ML estimates for real and hypothetical materials (not calculations).

Rb2TaSbO6 (Fm-3m) was studied in ML-r2SCAN meta-GGA, where its formation energy per atom equals -2.24 eV atom⁻¹.